Values estimated by a neural network.

According to ML-r²SCAN+D3, amorphous As37Sb17Ge9Te25Se12 (remark: a learned potential made the glass) has an estimated gap without tail states of 1.14 eV. According to ML-HSE06 hybrid DFT, a-Si0.7Sc0.21Y0.09O0.925N0.617 (remark: a learned potential made the glass) has an estimated gap with tail states of 4.25 eV. According to ML-r2SCAN meta-GGA, amorphous 75SiO2–16TiO2–9MgO (mol%) (remark: a learned potential made the glass) has an estimated gap with tail states of 3.20 eV. According to ML-HSE06 hybrid DFT, amorphous Si63La30Ti7 oxide (remark: a learned potential made the glass) has an estimated gap with tail states of 5.11 eV. According to ML-r²SCAN+D3, a-Si58Se42 (remark: a learned potential made the glass) has an estimated gap without tail states of 1.81 eV. At the ML-HSE06 hybrid DFT level, amorphous Si69Al23La8 oxide (remark: a learned potential made the glass) shows an estimated gap with tail states of 5.74 eV. At the ML-r2SCAN meta-GGA level, a-Si0.63Al0.19Ti0.12Y0.06O1.711N0.109 (remark: a learned potential made the glass) shows an estimated gap with tail states of 2.78 eV. According to ML-r2SCAN meta-GGA, a-Si0.52Ti0.48O1.825N0.117 (remark: a learned potential made the glass) has an estimated gap with tail states of 2.65 eV. At the ML-r²SCAN+D3 level, a-Ge12V35S53 (remark: a learned potential made the glass) shows an estimated gap without tail states of 1.86 eV. At the ML-HSE06 hybrid DFT level, amorphous 61.5SiO2–18.3Sc2O3–20.1TiO2 (mol%) (remark: a learned potential made the glass) shows an estimated gap with tail states of 4.66 eV. At the ML-r2SCAN meta-GGA level, amorphous Ta50La41As9 oxide (remark: a learned potential made the glass) shows an estimated gap with tail states of 3.92 eV. At the ML-HSE06 hybrid DFT level, amorphous 50.5MgO–39.6SiO2–9.9La2O3 (mol%) (remark: a learned potential made the glass) shows an estimated gap with tail states of 5.45 eV.